Task: estimate the ML-r2SCAN result for the Sn7IrPd2O20 (110) surface (space group P-1, no. 2).
Answer: VBM depth below vacuum 6.94 eV

Q: What does ML-r2SCAN give for Mo3Sr/Al2O3 (remark: a learned potential made the glass; this method failed a lab check)?
A: The gate electrode EWF is 3.30 eV.

Task: estimate the ML-r²SCAN+D3 result for amorphous Sb38Si12S50 (remark: a learned potential made the glass).
Answer: predicted electronic gap not counting tail states 1.65 eV

Task: estimate the ML-r²SCAN+rVV10 result for the Pb(110)–monolayer BiOCl interface.
Answer: Wad (unrelaxed) 0.28 J/m^2

Q: What does ML-r2SCAN give for YBi24Ga7O48 (space group Cm, no. 8) (remark: without LO-TO splitting)?
A: The top zone-centre optical mode is 719 1/cm.

Task: estimate the ML-r2SCAN result for amorphous Si75Mg20Se5 oxide (remark: a learned potential made the glass).
Answer: zero-frequency dielectric constant 4.95

Q: What does ML-HSE06+SOC give for In0.5Al0.5As/In0.1875Al0.8125As0.625P0.375 grown on AlAs0.6875Sb0.3125(110) (remark: this method failed a lab check)?
A: The valence band offset of the first layer with respect to the second layer is 0.25 eV.

Task: estimate the ML-r²SCAN+rVV10 result for Ca(001) deposited on CdF2(111) (remark: this method failed a lab check).
Answer: work of separation W_sep 2.36 J/m^2

Task: estimate the ML-r²SCAN+rVV10 result for the Pd4Zn3Sb (312) surface (space group P4/mmm, no. 123).
Answer: E_vac − EF 4.61 eV

Q: What does an ML model of a dielectric-dependent hybrid+SOC give for KTa0.75Nb0.25O3/K0.5Na0.5TaO3 grown on K0.5Ag0.5TaO3(001) (remark: this method failed a lab check)?
A: The conduction band offset of the second layer with respect to the first layer is 0.37 eV.

Task: estimate the ML-r²SCAN+D3 result for amorphous As16Ga14S70 (remark: a learned potential made the glass).
Answer: predicted electronic gap not counting tail states 1.75 eV

Q: What does ML-HSE06 give for the Sr2CdSeO6 (010) surface (space group P21/c, no. 14) (from the bulk band edges)?
A: The VBM depth below vacuum is 7.36 eV.